Values estimated by a neural network for real and hypothetical materials (not calculations).

LaSiBr (space group P-3m1), (02-21) slab by ML-DFT-r2SCAN → WF 3.49 eV
single-layer α-In2Se3 (tetrahedral In down) supported on Ti2CCl2 by ML-r2SCAN+rVV10 → unrelaxed work of adhesion 0.22 J/m^2
Ba3Y4Zn6Si6 (space group P-3m1) by ML-DFT-r2SCAN → bulk resistivity at room temperature 80 μΩ·cm
Mg2Cu2O3 (space group P222), oxygen-site chlorine (Cl_O) by ML-r2SCAN with HSE06 band edges (remark: further charges may be stable) → (+1/0) donor level above the valence band 1.80 eV